Estimated by a model fitted to DFT

Ce(001) in contact with IrO2(101)
functional: ML-estimated r²SCAN+rVV10
remark: this method has passed no lab check, and failed one on pairs that react
separation work: 5.68 J m-2